Rough figures, taken from calculations and perturbed at random

{"formula": "ordered Hf0.5Zr0.5O2", "sg": "Pc", "case": "pair made of Si replacing Hf and Mg replacing Hf, chemically ordered alloy", "xc": "approximate HSE", "remark": "some electrons of Mg_Hf–Si_Hf(-4) may be the host's own; Mg_Hf–Si_Hf(-4) may not be converged; some electrons of Si_Hf(-2) may be the host's own", "binding energy for (Mg_Hf–Si_Hf)^{4-} formed from Mg_Hf^{2-} + Si_Hf^{2-} (positive means attraction) [eV]": 0.03}
{"formula": "α-gallium mononitride", "case": "pair made of S replacing N and Be replacing Ga", "xc": "approximate HSE", "binding energy for neutral defects (positive means attraction) [eV]": 4}
{"formula": "C (carbon)", "sg": "Fd-3m", "case": "pair made of Be on a lattice site and As on a lattice site", "xc": "approximate HSE", "binding energy for (As_C–Be_C)^{1-} formed from As_C^{1+} + Be_C^{2-} (positive means attraction) [eV]": 2.41}
{"formula": "4H-carborundum", "sg": "P63mc", "case": "pair made of antisite C on the Si sublattice and As replacing Si", "xc": "approximate HSE", "binding energy for EF at the VBM (positive means attraction) [eV]": -0.1}
{"formula": "hexagonal germanium(IV) oxide", "case": "pair made of N replacing O and F replacing O", "xc": "approximate HSE", "remark": "the host may rearrange around F_O–N_O(+3); F_O–N_O(+3) may not be converged; the host may rearrange around N_O(+2)", "binding energy for (F_O–N_O)^{3+} formed from F_O^{1+} + N_O^{2+} (positive means attraction) [eV]": -1.01}
{"formula": "monoclinic ZrO2", "sg": "P21/c", "case": "Nb on Zr's site next to a vacancy of Zr", "xc": "approximate HSE", "remark": "v_Zr can rearrange into a lower defect", "binding energy for (Nb_Zr–Va_Zr)^{3-} formed from Nb_Zr^{1+} + Va_Zr^{4-} (positive means attraction) [eV]": 1.42}
{"formula": "zincblende gallium monoarsenide", "sg": "F-43m", "case": "pair made of a vacant As site and S replacing As", "xc": "approximate HSE", "remark": "the host may rearrange around S_As–v_As(0); S_As–v_As can rearrange into a lower defect; v_As can rearrange into a lower defect", "binding energy for (S_As–Va_As)^{0} formed from S_As^{1+} + Va_As^{1-} (positive means attraction) [eV]": 0.39}
{"formula": "wurtzite zinc monoxide", "case": "pair made of Li replacing Zn and Li replacing Zn", "xc": "approximate HSE", "remark": "Li_Zn probably holds its hole too weakly here", "binding energy for (Li_Zn–Li_Zn)^{2-} formed from Li_Zn^{1-} + Li_Zn^{1-} (positive means attraction) [eV]": -0.4}
{"formula": "β-Si3N4", "sg": "P63/m", "case": "O on N's site next to interstitial H", "xc": "approximate HSE", "binding energy for (O_N–H_i)^{2+} formed from O_N^{1+} + H_i^{1+} (positive means attraction) [eV]": -0.72}
{"formula": "monoclinic hafnium(IV) oxide", "case": "pair made of Cu in an interstitial position and C replacing O", "xc": "approximate HSE", "remark": "the host may rearrange around C_O–Cu_i(+4); a level of C_O–Cu_i may be missing", "binding energy for (C_O–Cu_i)^{4+} formed from C_O^{3+} + Cu_i^{1+} (positive means attraction) [eV]": 0.33}
{"formula": "wurtzite AlN", "sg": "P63mc", "case": "Ca on Al's site next to Si on Al's site", "xc": "approximate HSE", "binding energy for (Ca_Al–Si_Al)^{1+} formed from Ca_Al^{0} + Si_Al^{1+} (positive means attraction) [eV]": -0.02}
{"formula": "InGaZnO4", "sg": "P2/m", "case": "Si on Ga's site next to a vacancy of Ga, an ordered alloy", "xc": "approximate HSE", "remark": "the host may rearrange around Si_Ga–v_Ga(+1); Si_Ga–v_Ga can rearrange into a lower defect; the host may rearrange around v_Ga(0); v_Ga can rearrange into a lower defect", "binding energy for (Si_Ga–Va_Ga)^{1+} formed from Si_Ga^{1+} + Va_Ga^{0} (positive means attraction) [eV]": 0.46}
{"formula": "hexagonal lanthanum sesquioxide", "sg": "P-3m1", "case": "pair made of N replacing O and Ge replacing La", "xc": "approximate HSE", "binding energy for neutral defects (positive means attraction) [eV]": 2.06}
{"formula": "sapphire (aluminum(III) oxide)", "case": "pair made of N replacing O and Ga replacing Al", "xc": "approximate HSE", "binding energy for (Ga_Al–N_O)^{0} formed from Ga_Al^{0} + N_O^{0} (positive means attraction) [eV]": 0.19}
{"formula": "α-quartz silicon(IV) oxide", "sg": "P3221", "case": "pair made of S replacing O and F replacing O", "xc": "approximate HSE", "remark": "the host may rearrange around F_O–S_O(+2); S_O(+2) may not be converged; the host may rearrange around S_O(+2)", "binding energy for EF at the VBM (positive means attraction) [eV]": -0.83}
{"formula": "zircon-type ZrSiO4", "case": "pair made of N replacing O and N replacing O", "xc": "approximate HSE", "remark": "the host may rearrange around N_O–N_O(+3)", "binding energy for (N_O–N_O)^{3+} formed from N_O^{1+} + N_O^{2+} (positive means attraction) [eV]": 3.56}
{"formula": "elemental silicon-I", "case": "B–vacancy pair", "xc": "approximate HSE", "binding energy for (B_Si–Va_Si)^{1+} formed from B_Si^{1-} + Va_Si^{2+} (positive means attraction) [eV]": 0.62}
{"formula": "c-boron nitride", "case": "pair made of a vacant B site and S replacing N", "xc": "approximate HSE", "remark": "v_B(-3) may not be converged", "binding energy for EF at the CBM (positive means attraction) [eV]": 4.37}
{"formula": "beta-gallium sesquioxide", "sg": "C2/m", "case": "pair made of Ge replacing Ga and Cl replacing O", "xc": "approximate HSE", "binding energy for (Cl_O–Ge_Ga)^{0} formed from Cl_O^{1+} + Ge_Ga^{1+} + 2 e⁻ (positive means attraction) [eV]": -0.14}